Estimates, from a fitted model

For each compound: ML-estimated compression modulus [GPa]; ML-estimated average volume per atom [Å³]; ML-estimated thermal conductivity [W/(m K)]; ML-estimated shear modulus [GPa]
LiO3W: 150 10.3 13 83
Al2CeCo2: 97 16.6 19 54
IrO3Rb2: 46.8 18.6 1.9 19.8
Ca3MnO3: 96 15.1 4.1 58
Ta0.92W0.08: 206 17.9 41 76
orthorhombic Co3Cr7 (Pnma): 210 11.7 6.3 104
DyLi4Cr2Ge5.52Sn0.48: 69 16.5 1.4 48.3
RbLi3O2: 45.8 12.8 2.9 26.2